Values estimated by a neural network for possibly hypothetical materials:

With ML-DFT (r2SCAN), we obtain for monoclinic Nb5Ge [P2/m] an estimated energy band gap of 0.00 eV.
With ML-r2SCAN+rVV10, we obtain for monoclinic PaBi2Br8 [C2/m] an estimated energy band gap of 0.60 eV.
With ML-r2SCAN+rVV10, we obtain for GaHfF7 [Pca21] an estimated energy band gap of 6.95 eV.
With ML-DFT (r2SCAN), we obtain for Mg5Ga4I [C2] an estimated energy band gap of 0.00 eV.